# Learned estimates of DFT results for known or invented materials (not first-principles results)

[ML-r2SCAN] SrOsO3 (space group Pnma), (001) surface: electron work function = 4.21 eV
[ML-r2SCAN] ScCoPd (space group P4/nmm), (112)-oriented surface: electron work function = 3.74 eV